Provenance: each value below was estimated by a machine-learned model emulating the named method, and none was calculated or measured. Some random noise has been added.

[surrogate HSE06] The attachment energy (one extra neutral interstitial joining a neutral cluster, positive if bound) for the CV complex in Ge (Fd-3m) after capturing interstitial Mo is 4.5 eV.
In surrogate HSE06, the neutral complex binding energy associated with the H_Se substitutional defect next to the Ga-on-Mo substitution in monolayer MoSe2 is 0.88 eV.
Surrogate HSE06 predicts the sequential binding energy (energy with which the preformed neutral cluster holds one further neutral interstitial) for silicon containing the Pt interstitial attached to the vacancy-dopant cluster BeV to be 4.9 eV.
Turning to one Mo atom in an interstitial position in the interfacial region of Ta2Co (relaxed from COD 1524529)/Si(111) (remark: an idealized interface), the surrogate r2SCAN dopant segregation energy (best interface site relative to the semiconductor interior, negative if the interface is preferred) amounts to about -2.5 eV.
The surrogate HSE06 number for the defect-pair binding energy (all species neutral, positive for attraction) of the Mn interstitial captured by a vacancy on the O sublattice in monoclinic HfO2 is about 1.5 eV.
Result for the Sc interstitial at an interface site in the NiSi/SiGe(110) stack (remark: an idealized interface), surrogate r2SCAN level, solute segregation energy (energy with the dopant at its preferred interface site less that with it in the semiconductor): -2.4 eV.
Surrogate HSE06 puts the incremental binding energy (separate cluster and interstitial minus the combined complex, all neutral) for the complex formed when an extra Nb atom between lattice sites joins a monovacancy with three Ge substituted in its first shell in Si at 2.5 eV.
In the surrogate HSE06 description of the Ru interstitial and Co occupying one Ge site in adjacent positions in the germanium lattice, the binding energy (energy released when two neutral defects form a neutral pair) is about 1.6 eV.
For the defect in germanium made by adding one Na atom in an interstitial position to a vacant site bordered by two Be in substitutional positions, the surrogate HSE06 trap binding energy (last interstitial only, all species neutral, positive if trapped) is 2.7 eV.
Within the surrogate r2SCAN+rVV10 approximation, the separation energy per unit area (after relaxation, impurity kept on the side that minimizes the energy) for K(110) on N-ended ε-Fe2N-type Ta2N(0001) with 0.33 ML of Mg where the two meet (remark: this method has passed no lab check, and failed one on pairs that react) takes the value 0.9 J/m2.
